{"formula": "CuGeOAs", "sg": "Pmc21", "case": "at 300 K", "xc": "ML-r2SCAN", "lattice thermal conductivity along [001] [W/m-K]": 4.1}
{"formula": "monoclinic La3NiO8H3", "sg": "#11", "case": "(001) surface", "xc": "ML-r2SCAN+U", "occupied surface-state energy relative to the VBM [eV]": 0.146}
{"formula": "monoclinic SnCdCu2SeS3", "sg": "#8", "xc": "ML-r2SCAN", "vibrational free energy at 298 K [meV/atom]": -27}
{"formula": "Cs2PdNp3O12", "sg": "C2/m", "xc": "ML-r2SCAN shifted to the HSE06 gap", "long-wavelength birefringence": 0.077}